Estimates for ideal, clean interfaces

At the ML-predicted r2SCAN+rVV10 level, hexagonal Ti(10-11) deposited on orthorhombic Ir2Si(100) shows a work of separation of 6.35 J/m².
At the ML-predicted r2SCAN+rVV10 level, tetragonal CoPt(101) deposited on orthorhombic BeSiN2(100) (remark: this method failed a lab check: work of separation) shows a work of separation of 2.67 J/m².
At the ML-predicted r2SCAN+rVV10 level, α-Al(100) deposited on monoclinic ZnAs2(100) (remark: this method failed a lab check: work of separation) shows a work of separation of 0.91 J/m².
According to ML-predicted r2SCAN+rVV10, orthorhombic Ca2SiO4(010) deposited on rhombohedral PrAlO3(01-12) has a work of separation of 2.2 J/m².
According to ML-predicted r2SCAN+rVV10, tetragonal WSi2(110) deposited on stannite Ag2ZnSnS4(001) (remark: this method failed a lab check: work of separation) has a work of separation of 1.27 J/m².
According to ML-predicted r2SCAN+rVV10, Fm-3m LiF(100) on Pna21 BiInO3(100) has a work of separation of 0.48 J/m².
At the ML-predicted r2SCAN+rVV10 level, tetragonal HfSiS(001) deposited on C49 ZrSi2(001) shows a work of separation of 0.8 J/m².
At the ML-predicted r2SCAN+rVV10 level, orthorhombic Cu3Ge(100) deposited on hexagonal PbI2(0001) (remark: this method failed a lab check: work of separation) shows a work of separation of 0.32 J/m².
According to ML-predicted r2SCAN+rVV10, rutile IrO2(101) deposited on hexagonal Nb2GaC(0001) has a work of separation of 5.74 J/m².
At the ML-predicted r2SCAN+rVV10 level, tetragonal YPO4(110) deposited on marcasite-type OsSb2(010) shows a work of separation of 0.33 J/m².
At the ML-predicted r2SCAN+rVV10 level, α-Th(110) deposited on monoclinic Pd5B2(201) shows a work of separation of 3.87 J/m².
According to ML-predicted r2SCAN+rVV10, δ-Ni2Si(001) deposited on vacancy-ordered double perovskite Cs2ZrCl6(100) (remark: this method failed a lab check: work of separation) has a work of separation of 0.35 J/m².